Crystal; Symmetry; Case; Functional; Remark; Result
TbSc2N3; No. 164; -; ML-r2SCANh; -; formation energy -2.09 eV/atom
HfZrPt2(010) surface; No. 15; -; ML-r2SCAN; -; workfunction 3.96 eV
CaH8C14S2N8; No. 5; -; ML-r2SCAN+rVV10; -; bulk modulus B 14.9 GPa
YPdAlO5; No. 55; -; ML-r2SCAN; -; G 93 GPa
Nd3MnGaS7; P63; Mn vacancy, in the growth that favours it most; ML-r2SCAN with HSE06 band edges; further charges may be stable; formation energy (EF = Eg/2) 0.19 eV
Mg2Ge2C3; No. 119; -; ML-HSE06 with spin-orbit coupling where it matters, averaged at 300 K, over all directions; -; HSE06 mean hole effective mass mh* 0.61 m₀
a-(Al2O3)0.626(SiO2)0.293(MgO)0.081; -; -; ML-r2SCAN+rVV10; a learned potential made the glass; density 3.00 g/cm³
magnesium metasilicate; No. 61; Ni dopant on a Mg site (Ni_Mg); ML-r2SCAN with HSE06 band edges; further charges may be stable; (0/1-) acceptor level above the valence band 5.75 eV
interface of KxNa1−xSbO3 (x = 0.5) with CaSnO3 (substrate: KTaO3(001)); -; -; an ML model of a dielectric-dependent hybrid with spin–orbit coupling; this method failed a lab check; conduction-band offset (CaSnO3 minus K0.5Na0.5SbO3) 2.70 eV
Ca4PdO5; No. 84; -; ML-r2SCAN, quasi-harmonic to first order; -; r²SCAN orientation-averaged coefficient of linear thermal expansion at 300 K 12.0 ppm/°C
Hf12InBi12Te9; No. 160; -; ML-r2SCAN, quasi-harmonic to first order; -; r²SCAN orientation-averaged coefficient of linear thermal expansion at 300 K 11.1 ppm/°C
Ac2Zr2O7; No. 227; interstitial O diffusion, ion charge: -2, path: the easiest; ML-HSE06 on a learned potential's paths; -; activation energy for migration 1.97 eV